{"compound": "Al₀.₈₇₅In₀.₁₂₅As/In₀.₄₃₇₅Al₀.₀₆₂₅Ga₀.₅As₀.₈₇₅Sb₀.₁₂₅ heterojunction on a (001) GaAs₀.₁₈₇₅Sb₀.₈₁₂₅ substrate", "method": "ML-HSE06 with spin–orbit coupling", "remark": "this method failed a lab check", "hole barrier from the first layer into the second [eV]": -0.41}
{"compound": "HfTi₄Zn₅C₆N₃", "space_group": "Cmcm, orthorhombic", "method": "ML-HSE06 hybrid DFT", "predicted band gap [eV]": 0.00}
{"compound": "a-C:H (92 at.% C and 8 at.% H, mass density 3.457 g cm⁻³)", "method": "ML-r²SCAN+rVV10", "remark": "a learned potential made the glass", "formation energy [eV/atom]": 0.54}
{"compound": "MgZnSe2", "space_group": "P-4m2", "system": "Zn on Se's site", "method": "ML-DD-RSH-CAM", "remark": "further charges may be stable", "transition level above valence band (+1/0) [eV]": 2.52}
{"compound": "BaMg(CO₃)₂ (barium magnesium carbonate)", "space_group": "P2₁/m, monoclinic", "system": "antisite Mg on the Ba sublattice, in the growth that favours it most", "method": "ML-r²SCAN with HSE06 band edges", "remark": "further charges may be stable", "formation energy with Fermi level in mid gap [eV]": 1.65}
{"compound": "Ge₄Te₃Se", "space_group": "Pm, monoclinic", "method": "ML-HSEsol", "electronic permittivity": 26.3}
{"compound": "AgMg2InTe4", "space_group": "I-42m", "system": "at 300 K", "method": "ML-r²SCAN+rVV10", "isotopically pure lattice thermal conductivity [W/(m K)]": 2.58}
{"compound": "TlMnBr3", "space_group": "P63/mmc", "method": "ML-r²SCAN+U+rVV10", "hole mass [m_e]": 2.03}